Output of a DFT surrogate (not calculations)

SrxCa1−xHfO3 (x = 0.5)/lead titanate heterostructure, strained to NaTaO3 (001) / an ML model of a dielectric-dependent hybrid + SOC (remark: this method failed a lab check) / hole barrier from the first layer into the second -1.56 eV
hexagonal TaAl2 (#180), Al–Ta antisite pair, charge: 0 / ML-DFT-r2SCAN / energy to exchange two nearby atoms 2.14 eV